At the ML-r2SCAN+rVV10 level, a V_Te (q = 0) center in ordered Hg0.2Cd0.8Te (space group #119) (under tellurium-rich conditions) shows a defect formation energy of 1.93 eV.

At the ML-DFT (r2SCAN) level, a-Si32.17Ta1O66.83 (remark: a learned potential made the glass) shows a ΔE_f of -2.92 eV/atom.

At the ML-r2SCAN+D3 level, a-GaSiSbTe (atomic ratio Ga:Si:Sb:Te = 7:7:19:67) (remark: a learned potential made the glass) shows a ΔE_f of -0.03 eV/atom.

At the ML-DFT (r2SCAN) level, a dilute Ru solute in Ta (space group Im-3m) shows an enthalpy of solution from the pure element of -1.34 eV.

At the ML-DFT (r2SCAN) level, the (10-12) facet of AlEuAs (space group #194) shows a work function of 3.39 eV.

At the ML-r2SCAN+rVV10 level, Ag(110)/single-layer WS2 shows an unrelaxed W_sep of 0.70 J/m2.

According to ML-DFT (r2SCAN), the Ti(Tc) alloy at 900 K has a Gibbs free energy of grain boundary segregation of -0.44 eV.

At the ML-DFT (r2SCAN) level, AlCuLa3 (space group #12) shows a heat of formation of -0.20 eV/atom.

At the ML-DFT-PBEsol level, La3Zn3Si2Pd3Au (space group #123) shows an intrinsic resistivity at 300 K of 44.3 uOhm cm.

According to ML-r2SCAN on a learned potential's paths, O vacancy (V_O) diffusion in Mg2PbO4 (space group #88) (ion charge: -2, path: the easiest) has a migration energy ΔE_m of 0.89 eV.

At the ML-r2SCAN+rVV10 with HSE06 band edges level, Y on Cd's site in CdAl2Te4 (space group I-4) (remark: further charges may be stable) shows a trap level E_t − E_v (0/+) of 2.01 eV.

According to ML-DFT (r2SCAN), SrRb2F4 (space group #62) has an effective mass of holes of 11.3 m_e.

At the ML-DFT (r2SCAN) level, Ga2Mg2Sr (space group #139) shows a bulk modulus B_0 of 44.7 GPa.

At the ML-r2SCAN+rVV10 level, Fm-3m KI(100) on P-6m2 NbN(10-10) (remark: this method failed a lab check) shows a work of separation W_sep of 0.33 J/m2.

According to ML-hybrid DFT (HSE06), C on O's site in Sr3P6N8O6 (space group Pbcm) (remark: further charges may be stable) has a trap level E_t − E_v (-/0) of 2.58 eV.

According to ML-r2SCAN+rVV10, Bi6GaZr5 (space group #12) has a predicted E_gap of 0.00 eV.